ML-r²SCAN+rVV10 predicts that monolayer SnS2 on Os(0001) has an unrelaxed work of adhesion of 5.95 J m⁻². ML-r²SCAN+rVV10 gives single-layer ZrNCl contacted by Bi (0001) an unrelaxed work of adhesion of 0.21 J m⁻². ML-r²SCAN+rVV10 gives single-layer MoTe₂ contacted by Zn (101̄0) an unrelaxed work of adhesion of 0.43 J m⁻². ML-r²SCAN+rVV10 gives single-layer SnO contacted by Ni (111) an unrelaxed work of adhesion of 1.76 J m⁻². ML-r²SCAN+rVV10 predicts that monolayer phosphorene on Re(0001) has an unrelaxed work of adhesion of 3.81 J m⁻². ML-r²SCAN+rVV10 predicts that monolayer InSe on Sb(0001) has an unrelaxed work of adhesion of 0.23 J m⁻². ML-r²SCAN+rVV10 predicts that single-layer PtSe₂ contacted by TiSe₂ has an unrelaxed work of adhesion of 0.28 J m⁻². ML-r²SCAN+rVV10 gives single-layer PbI₂ contacted by NiAl (110) an unrelaxed work of adhesion of 0.23 J m⁻². ML-r²SCAN+rVV10 gives monolayer PtS2 on Au(111) an unrelaxed work of adhesion of 0.74 J m⁻². ML-r²SCAN+rVV10 gives single-layer PbI₂ contacted by Ir (110) an unrelaxed work of adhesion of 1.34 J m⁻². ML-r²SCAN+rVV10 gives single-layer ZrS₃ contacted by RhTe₂ an unrelaxed work of adhesion of 0.28 J m⁻². ML-r²SCAN+rVV10 predicts that monolayer h-BN on TiS2 has an unrelaxed work of adhesion of 0.27 J m⁻². ML-r²SCAN+rVV10 gives single-layer GaSe contacted by Rh (110) an unrelaxed work of adhesion of 1.29 J m⁻². ML-r²SCAN+rVV10 predicts that single-layer MoSi₂N₄ contacted by Pt₃Sn (111) has an unrelaxed work of adhesion of 0.47 J m⁻². ML-r²SCAN+rVV10 predicts that single-layer SnO contacted by ZrSiTe has an unrelaxed work of adhesion of 0.39 J m⁻². ML-r²SCAN+rVV10 predicts that single-layer GaTe contacted by Pb (111) has an unrelaxed work of adhesion of 0.33 J m⁻². ML-r²SCAN+rVV10 gives single-layer HfS₂ contacted by Ru (112̄0) an unrelaxed work of adhesion of 2.78 J m⁻². ML-r²SCAN+rVV10 gives single-layer BiOBr contacted by NiAl (110) an unrelaxed work of adhesion of 0.28 J m⁻². ML-r²SCAN+rVV10 predicts that single-layer Bi₂Te₃ contacted by ZrSiS has an unrelaxed work of adhesion of 0.31 J m⁻². ML-r²SCAN+rVV10 gives single-layer HfS₂ contacted by CoSi₂ (111) an unrelaxed work of adhesion of 0.40 J m⁻². ML-r²SCAN+rVV10 gives monolayer MoSSe (Se side down) on NiTe2 an unrelaxed work of adhesion of 0.30 J m⁻². ML-r²SCAN+rVV10 predicts that single-layer arsenene contacted by Hf (0001) has an unrelaxed work of adhesion of 3.54 J m⁻². ML-r²SCAN+rVV10 gives single-layer GaSe contacted by RuO₂ (110) an unrelaxed work of adhesion of 0.35 J m⁻². ML-r²SCAN+rVV10 gives single-layer ZrNCl contacted by Ir (110) an unrelaxed work of adhesion of 0.64 J m⁻². ML-r²SCAN+rVV10 gives monolayer BiOBr on Sn(100) an unrelaxed work of adhesion of 0.28 J m⁻². ML-r²SCAN+rVV10 gives monolayer MoSe2 on MoSi2(110) an unrelaxed work of adhesion of 0.78 J m⁻². ML-r²SCAN+rVV10 predicts that single-layer PtTe₂ contacted by Co (101̄0) has an unrelaxed work of adhesion of 1.63 J m⁻². ML-r²SCAN+rVV10 predicts that single-layer WSSe (Se side down) contacted by Ni (111) has an unrelaxed work of adhesion of 1.03 J m⁻². ML-r²SCAN+rVV10 predicts that single-layer MoTe₂ contacted by Sb (011̄2) has an unrelaxed work of adhesion of 0.37 J m⁻². ML-r²SCAN+rVV10 gives single-layer MoSi₂N₄ contacted by NbC (100) an unrelaxed work of adhesion of 0.46 J m⁻². ML-r²SCAN+rVV10 gives monolayer phosphorene on Ru(11-20) an unrelaxed work of adhesion of 6.09 J m⁻². ML-r²SCAN+rVV10 predicts that single-layer h-BN contacted by Ta (111) has an unrelaxed work of adhesion of 0.54 J m⁻².